{"compound": "SrCaCuF6", "space_group": "R-3", "method": "ML-r²SCAN", "mh* [mₑ]": 41}
{"compound": "ordered SrCaSi0.5Sn0.5", "space_group": "R-3", "method": "ML-r²SCAN", "mh* [mₑ]": 1.60}
{"compound": "Sn2HfK12O12", "space_group": "P21/c", "method": "ML-r2SCAN+rVV10", "mh* [mₑ]": 20.7}
{"compound": "Cd5As6Se19S", "space_group": "P-1", "system": "carriers: both", "method": "ML-HSE06 with spin-orbit coupling where it matters, averaged at 300 K, over all directions", "avg. mh* at the HSE06 level [mₑ]": 1.72}
{"compound": "C26H26F2O2Cu", "space_group": "C2", "method": "ML-r2SCAN+rVV10", "mh* [mₑ]": 16.5}
{"compound": "MnCaSiO4F", "space_group": "P-1", "method": "ML-r²SCAN", "mh* [mₑ]": 5.4}
{"compound": "YPm2Tl3Te6", "space_group": "P-1", "method": "ML-r2SCAN+rVV10", "mh* [mₑ]": 0.263}
{"compound": "RhIBr2", "space_group": "C2/m", "method": "ML-r2SCAN+rVV10", "mh* [mₑ]": 1.91}
{"compound": "Rb3HfGaNi3F16", "space_group": "Cmcm", "method": "ML-r2SCAN+U", "mh* [mₑ]": 26.4}
{"compound": "SnBiPbO4Cl", "space_group": "P21/c", "method": "ML-r2SCAN+rVV10, averaged at 300 K", "⟨mh*⟩ [mₑ]": 1.87}
{"compound": "Ta2Al2BeO9", "space_group": "R-3c", "method": "ML-r²SCAN", "mh* [mₑ]": 2.29}
{"compound": "C12H21LiN2Ge", "space_group": "P-1", "method": "ML-r2SCAN+rVV10", "mh* [mₑ]": 8.5}